Surrogate-model predictions for materials that may not exist (not first-principles results):

formula	symmetry	system	method	remark	result
O5SeW	Cc	In dopant on a Se site (InSe)	an ML model of the study of a defect (r2SCAN, against HSE06's band edges, with one trapped carrier's self-interaction removed)	further charges may be stable	formation energy of the defect with the Fermi level at mid-gap, under growth conditions that favour it 2.13 eV
N2NaP	Cm	-	ML-DFT-HSE06	-	ε∞ 3.50
amorphous Nb32Ti26Ta23Ga19 oxide	-	-	ML-DFT-r2SCAN	a learned potential made the glass	DC dielectric constant 20.1
PbSn0.25Hf0.75O3/KNbO3 interface, (001) orientation, at the in-plane lattice constant of LaScO3	-	-	an ML model of a dielectric-dependent hybrid with spin–orbit coupling	this method failed a lab check	CBO (KNbO3 − PbHf0.75Sn0.25O3) -1.15 eV
ordered LaIn0.25Al0.75	R-3m	-	ML-DFT-r2SCAN	-	electron-phonon resistivity at 300 K 54 μΩ-cm
cadmium zinc beryllium oxide (CdZn4Be3O8)	P1	carriers: holes	ML-HSE06 with spin-orbit coupling where it matters, averaged at 300 K, over all directions	-	avg. mh* at the HSE06 level 1.98 m_0
Cs2Pt18RbSn2Te4	P1	-	ML-DFT-r2SCAN	without LO-TO splitting	highest phonon wavenumber at q = 0 (without LO–TO splitting) 227 cm-1
CrO3	P21/m	B on Cr's site	ML-r2SCAN+rVV10 with HSE06 band edges	further charges may be stable	donor level (+/0) above Ev 1.25 eV
cerium magnesium germanide (Ce2MgGe2)	P4/mbm	-	ML-DFT-r2SCAN	-	modulus of rigidity (G) 48.2 GPa
scandium indium oxide (Sc3In5O12)	Ia-3d	(110) slab	ML-RPBE	-	hydrogen adsorption energy calculated with the RPBE functional -1.11 eV
tantalum iron phosphide (Ta4FeP)	P4/mcc	(102) slab	ML-DFT-r2SCAN	-	γ_surf 2.67 J/m^2
crystalline HfMo on amorphous Al2O3 with 7 O/nm² between them	-	-	ML-DFT-r2SCAN	a learned potential made the glass; this method failed a lab check	metal gate effective work function 3.78 eV
AtBr5Na6	C2/m	300 K	ML-r2SCAN+rVV10	-	phonon thermal conductivity of the isotopically pure crystal 1.08 W/(m K)
francium potassium chromium chloride (Fr2KCrCl6)	Fm-3m	-	ML-DFT-HSE06	-	predicted Eg 4.18 eV
P21/c Ag2SiS3(001) covered by Im-3m Cr(111)	-	-	ML-r2SCAN+rVV10 with HSE06 band edges	this method failed a lab check	electron barrier height 0.97 eV
amorphous Si83Al11Gd6 oxynitride with 9% N	-	-	ML-DFT-r2SCAN	a learned potential made the glass	ΔEf -2.75 eV atom⁻¹
strontium niobium vanadium oxide (Sr4NbVO9)	P21/m	-	ML-r2SCAN+U	-	bulk modulus 92 GPa
FeHf2O5	Cmcm	-	ML-HSE06, on the structure from r2SCAN+U	-	high-frequency dielectric constant (HSE06) 3.79
In15S14Sc3Te2Y3(110) slab	P4/nmm	-	ML-r2SCAN+rVV10	-	work function 3.97 eV
copper zinc aluminum selenide (CuZn2AlSe4)	I-4	O dopant on a Se site (OSe), at the defect's most favorable μ limit	ML-r2SCAN with HSE06 band edges	further charges may be stable	defect formation energy with EF halfway between the VBM and CBM 2.34 eV
YBiBr6	C2	(001) surface, from the bulk band edges	ML-DFT-HSE06	-	valence band maximum below the vacuum level 7.77 eV
Sr-Ru-Sn compound SrRu3Sn6	Cmcm	(010) slab	ML-DFT-r2SCAN	-	E_ads(N) from r2SCAN 0.46 eV
PtS-type OPt(101) slab	-	from the bulk band edges	ML-DFT-HSE06	-	valence band maximum below the vacuum level 6.09 eV
a-SiTiON (30.8 at.% Si, 7.7 at.% Ti, 30.8 at.% O and 30.8 at.% N)	-	-	ML-r2SCAN with HSE06's shift	a learned potential made the glass; this method failed a lab check	predicted Tauc gap energy ET 3.48 eV